copper tantalum oxide (Cu₂Ta₄O₁₁) (space group Ama2)
functional: ML-r2SCAN
B0: 205 GPa

BeNb₁₂VRu₂ intermetallic (space group Pmm2)
functional: ML-r2SCAN
B0: 192 GPa